Values estimated by a neural network for materials that may not exist (not calculations).

When amorphous (HfO$_2$)$_{0.69}$(La$_2$O$_3$)$_{0.17}$(SiO$_2$)$_{0.14}$ is calculated with ML-r2SCAN+rVV10 (remark: a learned potential made the glass), the formation energy relative to the pure elements is -3.7 eV/atom.

When amorphous C27N18Si55 at 2.332 g/cm³ is calculated with ML-r2SCAN+rVV10 (remark: a learned potential made the glass), the formation energy relative to the pure elements is 0.0 eV/atom.

When Co$_{61}$Zn$_{34}$Hf$_5$ glass is calculated with ML-r²SCAN (remark: a learned potential made the glass), the formation energy relative to the pure elements is 0.0 eV/atom.

We ran ML-r2SCAN+rVV10 on amorphous Si$_{37}$Te$_9$Se$_{54}$ (remark: a learned potential made the glass) and found that its formation energy relative to the pure elements is -0.3 eV/atom.

When amorphous Fe72Y28 oxide is calculated with ML-r2SCAN+rVV10 (remark: a learned potential made the glass), the formation energy relative to the pure elements is -2.6 eV/atom.

When amorphous Si$_{0.84}$Sr$_{0.16}$O$_{1.12}$N$_{0.48}$ is calculated with ML-r2SCAN+rVV10 (remark: a learned potential made the glass), the formation energy relative to the pure elements is -2.4 eV/atom.

We ran ML-r²SCAN on Fe$_{50}$Ti$_{20}$B$_{30}$ glass (at.%) (remark: a learned potential made the glass) and found that its formation energy relative to the pure elements is -0.2 eV/atom.

When amorphous Sb$_{29}$Te$_{25}$Se$_{46}$ is calculated with ML-r2SCAN+rVV10 (remark: a learned potential made the glass), the formation energy relative to the pure elements is -0.1 eV/atom.

When amorphous (In$_2$O$_3$)$_{0.794}$(La$_2$O$_3$)$_{0.075}$(WO$_3$)$_{0.131}$ is calculated with ML-r2SCAN+rVV10 (remark: a learned potential made the glass), the formation energy relative to the pure elements is -2.0 eV/atom.

When amorphous (HfO$_2$)$_{0.585}$(Al$_2$O$_3$)$_{0.22}$(SiO$_2$)$_{0.195}$ is calculated with ML-r2SCAN+rVV10 (remark: a learned potential made the glass), the formation energy relative to the pure elements is -3.4 eV/atom.

When amorphous B51Ga49 at 2.815 g/cm³ is calculated with ML-r2SCAN+rVV10 (remark: a learned potential made the glass), the formation energy relative to the pure elements is 0.3 eV/atom.

When amorphous (GeO$_2$)$_{0.66}$(ZnO)$_{0.293}$(Ga$_2$O$_3$)$_{0.047}$ is calculated with ML-r2SCAN+rVV10 (remark: a learned potential made the glass), the formation energy relative to the pure elements is -1.7 eV/atom.